NbPd3/β-Ga2O3(001) Schottky contact | ML-DFT-r2SCAN | interfacial energy γ 1.16 J m⁻²
a-Si0.5Al0.5O1.75 | an ML model of a learned potential | density ρ 2.48 g/cm³
orthorhombic Ag3Au2SnZn9 (#63) | ML-DFT-r2SCAN | incompressibility 95 GPa
orthorhombic FI3MnPYb (#35) | ML-DFT-HSE06 | estimated E_gap 1.40 eV
triclinic Cr3HO5 (010) (#2) | ML-DFT-r2SCAN | γ_surf 1.59 J m⁻²
trigonal BaCu4MnPtZn (#156) | ML-PBEsol + SOC | bulk resistivity at room temperature 23.0 μΩ cm
rhombohedral AsBiMgO6Sr (#146) | ML-r2SCAN+U | estimated E_gap 3.42 eV
Tl(0001) contact to single-layer ZrSe2 | ML-r2SCAN+rVV10 with HSE06 band edges (remark: this method failed a lab check) | Schottky barrier Φn 0.21 eV
NbN/Si(110) Schottky contact, with Zn segregated at the interface | ML-r2SCAN with HSE06 band edges (remark: this method failed a lab check) | Schottky barrier Φn 0.51 eV
F-43m AlP(110) on P42/mnm ZnF2(100) | ML-r2SCAN+rVV10 with HSE06 band edges | valence-band edge of AlP above that of ZnF2 4.24 eV
Cs2Zr(GaO3)2 (R-3m) | ML-r2SCAN+rVV10 | hole mass 2.74 m_0
triclinic Na4NiO17Si6Sn (#1) | ML-DFT-HSE06 | estimated E_gap 4.77 eV